To the reader: each result here is what a machine-learned model estimates the named functional would give, not a calculation or measurement. Some random noise has been added.

ML-predicted HSE06 Eb (neutral pair from neutral constituents, isolated defects minus complex) for Bi on Al's site next to interstitial Sc in wurtzite AlN: 0.9 eV.
For a pair made of a silicon atom occupying an oxygen lattice site and the chromium interstitial in hexagonal La2O3, the binding energy of the complex (neutral pair from neutral constituents, isolated defects minus complex) at the ML-predicted HSE06 level of theory is about 3.12 eV.
The predicted solute segregation energy (energy with the dopant at its preferred interface site less that with it in the semiconductor) for substitutional indium on the Si site at an interface site in the PtSn (relaxed from COD 1539840)/Si(110) stack (remark: an idealized interface), using ML-predicted r2SCAN, is -2.0 eV.
The short answer is that the ML-predicted HSE06 pair binding energy (> 0 is attractive) for neutral defects for the N-La pair (N_Ge–La_Ge) in zinc-blende Si0.5Ge0.5 (F-43m, an ordered alloy) is about 3.02 eV.
If you need the interfacial segregation energy (energy at the preferred interface site, taking the semiconductor interior as zero) for the silver interstitial at the plane of contact between Er (hcp) and Si(110) (remark: an idealized interface), ML-predicted r2SCAN gives -2.9 eV.
Applied to one fluorine atom in an interstitial position held at a vacant site bordered by two Ge in substitutional positions in diamond cubic silicon (Fd-3m), ML-predicted HSE06 gives the attachment energy (one extra neutral interstitial joining a neutral cluster, positive if bound) as about 2.6 eV.
